Estimated by a model fitted to DFT

Y2C3(100) (I-43d)/TaIr3(100) (Pm-3m) / estimated r2SCAN+rVV10 / work of interfacial separation: 3.37 J m⁻²
PdGa(100) (P213)/MgTe(11-20) (P63mc) / estimated r2SCAN+rVV10 (remark: this method failed a lab check: work of separation) / work of interfacial separation: 0.77 J m⁻²
Pm-3m ScPt(110) on C2/m In2Si2O7(110) / estimated r2SCAN+rVV10 (remark: this method failed a lab check: work of separation) / work of interfacial separation: 2.43 J m⁻²
LuNiSb(110) (F-43m)/Cu3TaTe4(110) (P-43m) / estimated r2SCAN+rVV10 / work of interfacial separation: 1.17 J m⁻²
Im-3m Ta(100) on Cmcm BaPd(010) / estimated r2SCAN+rVV10 / work of interfacial separation: 2 J m⁻²
Li2S(110) (Fm-3m)/CaZrO3(100) (Pnma) / estimated r2SCAN+rVV10 / work of interfacial separation: 1.33 J m⁻²
Pd13Te3(100) (Fd-3m)/Au(100) (Fm-3m) / estimated r2SCAN+rVV10 / work of interfacial separation: 2.53 J m⁻²
MoGe2(100) (Pnma)/In(101) (I4/mmm) / estimated r2SCAN+rVV10 / work of interfacial separation: 1.74 J m⁻²
Nb3B2(100) (P4/mbm)/Os(0001) (P63/mmc) / estimated r2SCAN+rVV10 / work of interfacial separation: 5.62 J m⁻²
Mo3Ge(100) (Pm-3n)/MgI2(0001) (P-3m1) / estimated r2SCAN+rVV10 (remark: this method failed a lab check: work of separation) / work of interfacial separation: 0.55 J m⁻²
Os(10-10) (P63/mmc)/CaZn2As2(10-11) (P-3m1) / estimated r2SCAN+rVV10 (remark: this method failed a lab check: work of separation) / work of interfacial separation: 2.27 J m⁻²
Pt(001) on MgB2(10−11) (aluminium diboride structure) / estimated r2SCAN+rVV10 (remark: this method has passed no lab check, and failed one on pairs that react) / work of separation (WoS): 4.19 J m⁻²
Ti3AlC(111) (Pm-3m)/Mg3NF3(100) (Pm-3m) / estimated r2SCAN+rVV10 (remark: this method failed a lab check: work of separation) / work of interfacial separation: 1.29 J m⁻²
BaSiO3(001) (P212121)/AlTaO4(001) (Pbcn) / estimated r2SCAN+rVV10 / work of interfacial separation: 1.3 J m⁻²
Zr(0001) on a Ta-terminated TaB2(0001) substrate / estimated r2SCAN+rVV10 (remark: this method has passed no lab check, and failed one on pairs that react) / work of separation (WoS): 4.78 J m⁻²
R-3m Ti8C5(01-15) on P6/mmm AlB2(0001) / estimated r2SCAN+rVV10 / work of interfacial separation: 3.97 J m⁻²